| formula | method | remark | reversible work per unit area to separate the interface into two free surfaces [J m⁻²] |
|---|---|---|---|
| Pb(111) on BiOCl(001) (matlockite structure) | ML-r2SCAN+rVV10 | this method failed a lab check | 0.28 |
| film of CuZn(110) on magnesium oxide (110) (rock salt type) | ML-r2SCAN+rVV10 | this method failed a lab check | 1.73 |
| film of iridium(111) on tungsten disilicide (110) (molybdenum disilicide type) | ML-r2SCAN+rVV10 | this method failed a lab check | 5.20 |
| Bi(0001) on CaCO3(10−14) (calcite structure) | ML-r2SCAN+rVV10 | this method failed a lab check | 0.26 |
| film of CuPd(110) on tungsten trioxide (−101) (monoclinic tungsten trioxide type) | ML-r2SCAN+rVV10 | this method failed a lab check | 0.64 |
| film of niobium(110) on pentamolybdenum trisilicide (101) (W5Si3 type) | ML-r2SCAN+rVV10 | this method failed a lab check | 4.61 |
| Cu(001) on SrF2(111) (fluorite structure) | ML-r2SCAN+rVV10 | this method failed a lab check | 0.48 |
| Ni(111) on WO3(010) (monoclinic tungsten trioxide structure) | ML-r2SCAN+rVV10 | this method failed a lab check | 0.92 |
| film of palladium(111) on molybdenum dioxide (−101) (tugarinovite type) | ML-r2SCAN+rVV10 | this method failed a lab check | 1.37 |
| film of ruthenium aluminide (110) on zinc tungstate (010) (wolframite type) | ML-r2SCAN+rVV10 | this method failed a lab check | 1.14 |
| Cu(001) on MgF2(101) (rutile structure) | ML-r2SCAN+rVV10 | this method failed a lab check | 0.55 |
| Bi(0001) on CoSi2(111) (fluorite structure) | ML-r2SCAN+rVV10 | this method failed a lab check | 0.97 |
| film of tin(100) on calcium molybdate (001) (scheelite type) | ML-r2SCAN+rVV10 | this method failed a lab check | 0.33 |
| film of CuAu(101) on calcium oxide (110) (rock salt type) | ML-r2SCAN+rVV10 | this method failed a lab check | 1.38 |
| Sb(0001) on ReO3(110) (rhenium trioxide structure) | ML-r2SCAN+rVV10 | this method failed a lab check | 0.37 |
| film of rhodium(001) on Ta-terminated tantalum nitride (0001) (ε-TaN structure) | ML-r2SCAN+rVV10 | this method failed a lab check | 6.59 |
| Hf(0001) on RuB2(110) (ruthenium diboride structure) | ML-r2SCAN+rVV10 | this method failed a lab check | 5.01 |
| film of titanium aluminide (101) on aluminum nitride (10−10) (wurtzite type) | ML-r2SCAN+rVV10 | this method failed a lab check | 2.56 |
| film of tantalum(110) on TaN-terminated tantalum nitride (10−11) (tungsten carbide structure) | ML-r2SCAN+rVV10 | this method failed a lab check | 4.25 |
| film of iridium(111) on molybdenum monoboride (112) (α-MoB type) | ML-r2SCAN+rVV10 | this method failed a lab check | 4.84 |
| film of niobium(110) on niobium monoboride (010) (CrB type) | ML-r2SCAN+rVV10 | this method failed a lab check | 4.59 |
| film of potassium(110) on S-terminated Ti<sub>2</sub>SC(0001) (211 MAX type) | ML-r2SCAN+rVV10 | this method failed a lab check | 1.39 |
| Ni(001) on Al-ended Nb2AlC(0001) (211 MAX structure) | ML-r2SCAN+rVV10 | this method failed a lab check | 4.70 |
| film of chromium(110) on Sn-terminated calcium stannate (010) (orthorhombic perovskite type) | ML-r2SCAN+rVV10 | this method failed a lab check | 3.23 |
| film of titanium aluminide (101) on aluminum phosphate (10−12) (berlinite type) | ML-r2SCAN+rVV10 | this method failed a lab check | 1.10 |
| film of iridium(001) on PtCoO<sub>2</sub>(11−20) (delafossite type) | ML-r2SCAN+rVV10 | this method failed a lab check | 3.10 |
| film of lead(001) on beryllium oxide (10−10) (wurtzite type) | ML-r2SCAN+rVV10 | this method failed a lab check | 0.33 |
| Zn(0001) on RuO2(110) (rutile structure) | ML-r2SCAN+rVV10 | this method failed a lab check | 1.66 |
| film of strontium(001) on TiAl-terminated Ti<sub>3</sub>AlN(001) (antiperovskite type) | ML-r2SCAN+rVV10 | this method failed a lab check | 1.26 |
| film of nickel monoaluminide (110) on magnesium titanate (10−14) (ilmenite type) | ML-r2SCAN+rVV10 | this method failed a lab check | 0.97 |
| film of strontium(111) on zinc gallate (001) (spinel type) | ML-r2SCAN+rVV10 | this method failed a lab check | 1.89 |
| film of palladium(001) on Sr-terminated strontium stannate (010) (orthorhombic perovskite type) | ML-r2SCAN+rVV10 | this method failed a lab check | 1.12 |